# Output of a DFT surrogate for possibly hypothetical materials (not simulated directly)

| Crystal | Symmetry | Case | Method | Remark | Result |
|---|---|---|---|---|---|
| Cu3HfSe4 | I-4m2 | - | ML-DFT-HSE06 | - | predicted band gap 0.00 eV |
| bcc copper | - | Mg at infinite dilution | ML-DFT-r2SCAN | - | heat of solution from its element 0.07 eV |
| a-Zr0.46Co0.1N0.44 | - | - | ML-DFT-r2SCAN | a learned potential made the glass; the modulus is about 15% above a fully relaxed glass's | Young's modulus 174 GPa |
| Pd3Y on amorphous ZrO2 | - | - | ML-DFT-r2SCAN | a learned potential made the glass | unrelaxed work of separation 2.37 J/m² |
| amorphous SiO2/HfO2 with an oxide layer of 50% Th and 50% La, at 10.9×10¹⁴ cations/cm² | - | - | ML-DFT-r2SCAN | a learned potential made the glass; this method failed a lab check; the HfO2 is largely crystalline | threshold shift -0.516 V |
| CaGa2Te4 | I422 | - | ML-r2SCAN+rVV10 | - | shear modulus 17.3 GPa |
| Sr(001) on C(111) (diamond structure) | - | - | ML-r2SCAN+rVV10 | this method failed a lab check | work of separation 1.29 J/m² |
| Rb4GeBr6 | R-3c | - | ML-r2SCAN+rVV10 | - | mean electron effective mass 1.83 m_e |